Calculated results with some random noise added

bixbyite Sc2O3, F on O's site next to interstitial H
functional: approximate HSE06
binding energy for all-neutral constituents: 3.57 eV

baddeleyite (ZrO2), Ge_Zr substitution paired with Ta in place of one Zr atom
functional: approximate HSE06
complex binding energy for total charge +1: 0.06 eV

monoclinic HfO2, substitutional Mg on the Hf site and the Zr_Hf substitutional defect on neighbouring sites
functional: approximate HSE06
complex binding energy, Mg_Hf(-2) + Zr_Hf(0) → Mg_Hf–Zr_Hf(-2): -0.1 eV

4H-SiC [P63mc], Mg_Si-V_Si pair
functional: approximate HSE06
remark: Mg_Si–v_Si(-1) can rearrange into a lower defect; the host may rearrange around Mg_Si–v_Si(-1); Mg_Si–v_Si can rearrange into a lower defect; v_Si can rearrange into a lower defect
association energy for Mg_Si(-1) + v_Si(0) → Mg_Si–v_Si(-1): 0.52 eV

α-quartz SiO2, Zr on Si's site next to interstitial Li
functional: approximate HSE06
equilibrium binding energy at mid-gap: 0.36 eV

hafnon, HfSiO4, missing Hf atom beside a Ti_Hf substitution
functional: approximate HSE06
binding energy of the neutral pair: 0.88 eV

wurtzite AlN, Mg_Al-O_N complex
functional: approximate HSE06
fixed-charge binding energy for Mg_Al(0) + O_N(+1) → Mg_Al–O_N(+1): 0.45 eV

cubic Y2O3, Ge on Y's site next to a vacancy of O
functional: approximate HSE06
pair binding energy for a Fermi level at the host's own trapped hole's level: 0.28 eV

litharge-type SnO, substitutional F on the O sublattice beside a F atom occupying an O site
functional: approximate HSE06
binding energy at E_F = the valence band's top: -0.12 eV

crystalline InGaZnO4, with Ga and Zn ordered in rows, W_In substitutional defect with one H atom in an interstitial position as its nearest neighbour
functional: approximate HSE06
remark: W_In–H_i(+4) may not be converged; W_In(+3) may not be converged
binding energy (positive if they attract) (W_In(+3) + H_i(+1) → W_In–H_i(+4)): -0.95 eV

germanium, Bi_Ge-Sn_Ge complex
functional: approximate HSE06
charge-conserving binding energy for Bi_Ge(+1) + Sn_Ge(0) → Bi_Ge–Sn_Ge(+1): 0.07 eV

Si-I, Sb_Si-V_Si pair
functional: approximate HSE06
binding energy (attraction positive) for Sb_Si(+1) + v_Si(0) → Sb_Si–v_Si(+1): 0.64 eV